Neural-network predictions for real and hypothetical materials (not simulated directly).

Crystal & Symmetry & System & Theory & Remark & E(0/-1) - E$_{VBM}$ [eV] \\
\hline
cubic Cl$_{3}$Ba$_{2}$Ga$_{3}$P$_{6}$ & No. 217 & Ba vacancy defect (VBa) & ML-r²SCAN with HSE06 band edges & further charges may be stable & 0.16 \\